Surrogate-model predictions for materials that may not exist (not first-principles results):

ML-HSE06 + SOC gives the Al0.4375Ga0.5625As0.5P0.5–In0.125Ga0.875As0.4375Sb0.5625 heterointerface, (001) orientation, at the in-plane lattice constant of In0.1875Al0.8125As (remark: this method failed a lab check) a barrier height for electrons going from Al0.4375Ga0.5625As0.5P0.5 to In0.125Ga0.875As0.4375Sb0.5625 of -0.03 eV.
ML-r2SCAN+rVV10 gives CdSrBaSb2 [Cmc2_1, No. 36] (remark: without LO-TO splitting) a highest Γ-point phonon frequency of 167 cm-1.
ML-r2SCAN+rVV10 with HSE06 band edges predicts that F-43m InSb(111)A on R-3c LaAlO3(0001), fit 3 has a barrier height for holes going from InSb to LaAlO3 of 3.94 eV.
ML-r2SCAN+rVV10 gives a neutral O vacancy in Ca3V2O8 [Cmce] (O-rich) a formation energy E_f of 5.61 eV.
ML-DFT-r2SCAN predicts that amorphous W73B16Si11 (remark: a learned potential made the glass; the modulus is about 15% above a fully relaxed glass's) has an elastic modulus (E) of 251 GPa.
ML-r2SCAN+rVV10 gives amorphous In2O3-WO3 (molar ratio 39.9:60.1) (remark: a learned potential made the glass) a density ρ of 6.64 g/cm³.
ML-r2SCAN+rVV10 predicts that the Ga4NbCaS(001) surface [P4/nmm, No. 129] has a vacuum work function of 3.81 eV.
an ML model of a dielectric-dependent hybrid + SOC gives the β-Ga2O3–β-AlxIn1−xGaO3 (x = 0.5) heterointerface, (010) orientation, at the in-plane lattice constant of β-Al0.5In0.25Ga1.25O3 (remark: this method failed a lab check) a barrier height for holes going from β-Ga2O3 to β-Al0.5In0.5GaO3 of -0.21 eV.
ML-r2SCAN+rVV10 with HSE06 band edges predicts that ML Bi2Te3 supported on Ta(110) (remark: this method failed a lab check) has an n-type barrier height of -0.55 eV.
ML-DFT-HSE06 predicts that Cs2PtC4N4Fe2 [C2/c, No. 15] has an estimated energy band gap of 1.84 eV.
ML-DFT-r2SCAN predicts that Cu3Sr3BaO7 [P-62m, No. 189] has an estimated energy band gap of 0.39 eV.
an ML model of a learned potential gives amorphous Si47La43Ta10 oxynitride with 39% N a density ρ of 5.21 g/cm³.